Estimates, from a fitted model

For each compound: ML-estimated average volume per atom [Å³]; ML-estimated formation energy [eV/atom]; ML-estimated Debye temperature [kelvin]
K3NaMgAlAs3, 27.1 -0.72 260
SrGe4Rh2S6, 19.40 -0.77 340
C8H4CuSb4HgS4, 18.38 0.21 190
LaCu4As3 [P4/nmm, No. 129], 16.90 -0.46 290
K6NiS4, 29.5 -1.1 230
MoCd(SeCN)4, 21.7 0.21 160
Y4Pt0.4Ir0.6Cd, 26.6 -0.57 230
Cu2B5H4SBrN, 12.51 -0.30 300
CeGeO4, 12.67 -2.8 440
S2Pd5Se4O12, 16.09 -0.8 200
Ba3Ta6Ge4O23, 14.17 -2.8 390
Cs3Ga3Ge7Se20, 29.0 -0.68 180
Pr5C2I9, 35.9 -1.5 140
EuCu3(OH)6I3, 15.24 -1.2 220
La0.14Co3.9Ir0.1Sb11.68, 23.0 -0.19 310
C6H16S4N2Pb, 11.33 -0.07 240
K2CoI3F2, 29.1 -1.6 140
Ce2In5As5, 26.2 -0.69 230
SrRb2VAs2O9, 15.98 -2.2 340
Sr2CuTe0.51W0.49O6, 12.49 -2.3 390
CsLuMo2O8, 18.19 -2.5 230
Nb0.1V2.9S4, 16.02 -1.2 430
AgCl4H6O5, 14.21 -0.48 200
Sc2MoC3, 11.69 -0.61 680
Li2AgTe6As5, 26.0 -0.25 190
Ba2Al6Ni3Ag6O17, 13.73 -2.1 340
Ca3K6Nb2O11, 15.52 -2.7 430
La6Te6BN3, 28.0 -1.7 200
Gd4Ru(SeO)4, 18.63 -2.6 260
Sr2Tl7Au, 28.0 -0.31 130
Al6FeTe2 [P-62m], 19.55 -0.29 310
Na4Sr2Cl5O10, 16.51 -1.3 280